tetragonal La₂RhIn₈ in P4/mmm was studied in ML-DFT-r2SCAN, where its room-temperature resistivity equals 21.2 μΩ-cm.